TaN (10-10) (P-62m)/Dy2O3 (110) (Ia-3) interface; ML-r2SCAN+rVV10 with HSE06 band edges (remark: this method failed a lab check; 4f levels left out); n-type Schottky barrier: 1.3 eV
NiGe (011) (Pnma)/CdO (100) (Fm-3m) interface; ML-r2SCAN+rVV10 with HSE06 band edges (remark: this method failed a lab check); n-type Schottky barrier: -1.0 eV
PdAs2 (100) (Pa-3)/InAlN2 (100) (Pmc21) [wurtzite (11-20)] interface; ML-r2SCAN+rVV10 with HSE06 band edges (remark: this method failed a lab check); n-type Schottky barrier: 0.6 eV
Pd2Si (10-10) (P-62m)/Si3N4 (10-10) (P31c) interface; ML-r2SCAN+rVV10 with HSE06 band edges (remark: this method failed a lab check); n-type Schottky barrier: 4.3 eV
MoSi2 (101) (I4/mmm)/Si2N2O (100) (Cmc21) interface; ML-r2SCAN+rVV10 with HSE06 band edges (remark: this method failed a lab check); n-type Schottky barrier: 3.9 eV
Ho (0001) (P63/mmc)/CaCO3 (0001) (R-3c) interface; ML-r2SCAN+rVV10 with HSE06 band edges (remark: this method failed a lab check; 4f levels left out); n-type Schottky barrier: 1.7 eV
Sc2C (01-11) (P-3m1)/Pr2O2Te (103) (I4/mmm) interface; ML-r2SCAN+rVV10 with HSE06 band edges (remark: this method failed a lab check; 4f levels left out); n-type Schottky barrier: 0.4 eV
YP (100) (Fm-3m)/K2S3 (100) (Cmc21) interface; ML-r2SCAN+rVV10 with HSE06 band edges (remark: this method failed a lab check); n-type Schottky barrier: 1.0 eV
TiRu (100) (Pm-3m)/NaHF2 (11-20) (R-3m) interface; ML-r2SCAN+rVV10 with HSE06 band edges (remark: this method failed a lab check); n-type Schottky barrier: 1.6 eV
Hf2S (0001) (P63/mmc)/CaS (100) (Fm-3m) interface, fit 2; ML-r2SCAN+rVV10 with HSE06 band edges (remark: this method failed a lab check); n-type Schottky barrier: 0.1 eV
Y3Ge5 (011) (Fdd2)/C (100) (Fd-3m) interface; ML-r2SCAN+rVV10 with HSE06 band edges (remark: this method failed a lab check); n-type Schottky barrier: 4.4 eV
Mo3Si (111) (Pm-3n)/Ca2SnO4 (010) (Pbam) interface; ML-r2SCAN+rVV10 with HSE06 band edges (remark: this method failed a lab check); n-type Schottky barrier: 0.9 eV
Al (111) (Fm-3m)/Ca3VN3 (001) (Cmcm) interface; ML-r2SCAN+rVV10 with HSE06 band edges (remark: this method failed a lab check); n-type Schottky barrier: 0.5 eV
W2B (001) (I4/mcm)/HfS3 (001) (P21/m) interface; ML-r2SCAN+rVV10 with HSE06 band edges (remark: this method failed a lab check); n-type Schottky barrier: 0.1 eV
TiN (100) (Fm-3m)/Ag3AsSe3 (11-20) (R3c) interface; ML-r2SCAN+rVV10 with HSE06 band edges (remark: this method failed a lab check); n-type Schottky barrier: 0.5 eV
ScAl3 (100) (Pm-3m)/SrTe (100) (Fm-3m) interface; ML-r2SCAN+rVV10 with HSE06 band edges (remark: this method failed a lab check); n-type Schottky barrier: 0.5 eV
Cu2GeTe3 (010) (Imm2)/ZnF2 (100) (P42/mnm) interface; ML-r2SCAN+rVV10 with HSE06 band edges (remark: this method failed a lab check); n-type Schottky barrier: 1.1 eV
La (100) (Fm-3m)/CeO2 (111) (Fm-3m) interface; ML-r2SCAN+rVV10 with HSE06 band edges (remark: this method failed a lab check); n-type Schottky barrier: 0.7 eV
Im-3m W(110) on P4/nmm WO3(001); ML-r2SCAN+rVV10 with HSE06 band edges (remark: this method failed a lab check); n-type Schottky barrier: -0.9 eV
La2BiO2 (101) (I4/mmm)/KYS2 (10-14) (R-3m) interface; ML-r2SCAN+rVV10 with HSE06 band edges (remark: this method failed a lab check); n-type Schottky barrier: 0.7 eV
RhSi (100) (P213)/ScF3 (110) (Pm-3m) interface; ML-r2SCAN+rVV10 with HSE06 band edges (remark: this method failed a lab check); n-type Schottky barrier: 2.2 eV
ZrB12 (100) (Fm-3m)/LaAlO3 (11-20) (R-3c) interface; ML-r2SCAN+rVV10 with HSE06 band edges (remark: this method failed a lab check); n-type Schottky barrier: 1.3 eV
P21/c Pt5Se4(001) on P-3m1 Pr2O2S(01-11); ML-r2SCAN+rVV10 with HSE06 band edges (remark: this method failed a lab check; 4f levels left out); n-type Schottky barrier: 2.3 eV
P63/mmc TiSe(10-10) on Pnma NdBO3(100), fit 2; ML-r2SCAN+rVV10 with HSE06 band edges (remark: this method failed a lab check; 4f levels left out); n-type Schottky barrier: 2.3 eV